crystal & symmetry & system & method & remark & result \\
\hline
amorphous Ti42Fe43La15 oxide & - & - & ML-r²SCAN+rVV10 & a learned potential made the glass & mass density ρ_m 4.86 g cm⁻³ \\
PrMgPt2P2 & Pmc21 & - & ML-r²SCAN & - & bulk modulus K 121 GPa \\
Ag2TiCl3F & Immm & - & ML-r²SCAN+U+rVV10 & - & m_e* 0.62 m0 \\
Pd3Cu5Au3 & Cm & - & ML-r²SCAN & - & room-temperature resistivity 3.77 μΩ·cm \\
VAu5Sc2 & #166 & (10-17) face & ML-r²SCAN & - & work function 4.11 eV \\
amorphous Si77Y23 oxynitride with 48% N & - & - & ML-r²SCAN+rVV10 & a learned potential made the glass & mass density ρ_m 3.43 g cm⁻³ \\
Ba2Ge & I-43m & at 300 K & ML-r²SCAN & - & isotope-pure lattice thermal conductivity (LTC) 0.95 W/(m·K) \\
MgFeTa4O12 & #13 & - & ML-r²SCAN+U & without LO-TO splitting & highest Γ-point phonon frequency 902 cm⁻¹ \\
Ba9Ge4O17 & #82 & - & ML-r²SCAN & - & bulk modulus K 72 GPa \\
Ta (110) in contact with Pb-terminated PbTiO3 (100) & - & - & ML-r²SCAN+rVV10 with HSE06 band edges & - & barrier height Φ_Bn 0.49 eV \\
Mg3Cu8Ag & #156 & - & ML-r²SCAN & - & shear modulus G 41.4 GPa \\
a-Ga23C23N33H21 (2.996 g/cc) & - & - & ML-r²SCAN+rVV10 & a learned potential made the glass & formation energy relative to the pure elements -0.07 eV/atom \\
Zn5SeS4 & #119 & at 300 K & ML-r²SCAN & - & isotope-pure lattice thermal conductivity (LTC) 19.8 W/(m·K) \\
amorphous In6Te94 & - & - & ML-r²SCAN with HSE06's shift & a learned potential made the glass; this method failed a lab check & estimated optical gap E_opt from Tauc extrapolation 0.51 eV \\
YTh4Fe2Ru2 & P63/mmc & (10-12) surface & ML-r²SCAN & - & work function 3.08 eV \\
LiO (0001) (P63/mmc)/Xe (100) (Fm-3m) heterojunction & - & - & ML-r²SCAN+rVV10 with HSE06 band edges & - & valence band step from Xe to LiO 3.76 eV \\